Estimates, from a fitted model

For each compound: ML-estimated fusion temperature [kelvin]; ML-estimated thermal conductivity [W/(cm K)]; ML-estimated bulk modulus B [GPa]; ML-estimated formation enthalpy [eV per atom]; ML-estimated shear modulus [gigapascals]
MoBr4O | 440 0.0106 13 -0.88 7.5
AlIBr6 | 390 0.0064 8 -0.71 4.70
K2IrI5 | 720 0.0062 13 -0.88 6.0
Hf2B2O7 | 2000 0.086 220 -3.32 111
K3BiCl6 | 760 0.0059 15 -1.73 7.7
La4O3 | 1900 0.130 76 -2.63 33.4
LaTi2 | 1400 0.076 59 0.00 19.8
Na3LaCl6 (space group Fm-3m) | 870 0.0105 22 -2.35 10.1
PBr5N2 | 280 0.0110 9 -0.17 4.68
Sc2Se3 | 1800 0.0288 56 -1.91 33.8
CaCo | 1000 0.130 39 0.02 16.6
Ca0.24Nb0.76 | 1600 0.187 100 0.10 28.1
NBr3 | 250 0.0133 8.0 0.20 5.0
Ga4Pt | 770 0.175 100 -0.39 44.5
LaAgO2 (space group P21/c) | 1900 0.0409 90 -2.39 26.5
Tm3FeO6 | 2200 0.0440 160 -3.40 72